At the ML model of the study of adsorption in HSE06 (starting from r2SCAN's structures) level, the (11-23) surface of Ca2Zr7O16 [R-3] shows an adsorption energy of F by HSE06 of 1.28 eV.